Machine-learning estimates, not calculations

Crystal; Symmetry; System; Method; Result
c-BN; -; O-on-N substitution paired with an In-on-B substitution; ML-predicted HSE06; binding energy (positive if they attract) (Fermi level at the conduction band's bottom) 2.49 eV
beta-Si₃N₄; -; Mg-on-Si substitution paired with a Be-on-Si substitution; ML-HSE06; binding energy (positive if they attract) (between neutral defects) 1.29 eV
C; Fd-3m; interstitial Cu next to interstitial Li; ML-predicted HSE06; binding energy (positive if they attract) (Fermi level at mid-gap) 0.46 eV
4H-SiC; -; Mn interstitial paired with a Cl-on-C substitution; ML-estimated HSE06; binding energy (positive if they attract) (between neutral defects) 1.48 eV
zinc-blende GaAs; F-43m; Al on Ga's site next to Si on Ga's site; surrogate HSE06; binding energy (positive if they attract) (Al_Ga(0) + Si_Ga(+1) → Al_Ga–Si_Ga(+1)) -0.02 eV
MgO; Fm-3m; La on Mg's site next to interstitial Mn; surrogate HSE06; binding energy (positive if they attract) (La_Mg(+1) + Mn_i(+3) → La_Mg–Mn_i(+4)) -1.29 eV
rutile GeO₂; -; Te-on-O substitution paired with an Al-on-Ge substitution; ML-HSE06; binding energy (positive if they attract) (Al_Ge(-1) + Te_O(+1) → Al_Ge–Te_O(0)) 0.74 eV
diamond cubic Si; Fd-3m; interstitial Co next to interstitial H; ML-estimated HSE06; binding energy (positive if they attract) (Co_i(+1) + H_i(-1) → Co_i–H_i(0)) 1.27 eV
baddeleyite-type HfO₂; -; Cd-on-Hf substitution paired with a C-on-O substitution; estimated HSE06; binding energy (positive if they attract) (C_O(-1) + Cd_Hf(-2) → C_O–Cd_Hf(-3)) -0.19 eV
tetragonal SrTiO3; I4/mcm; interstitial Cu next to interstitial Fe; ML-estimated HSE06; binding energy (positive if they attract) (between neutral defects) 0.2 eV
cassiterite (SnO₂); -; C interstitial paired with a Mo-on-Sn substitution; ML-HSE06; binding energy (positive if they attract) (between neutral defects) 1.35 eV
monoclinic ZrO2; P21/c; N on O's site next to interstitial C; ML-estimated HSE06; binding energy (positive if they attract) (N_O(-1) + C_i(+1) → N_O–C_i(0)) 1.16 eV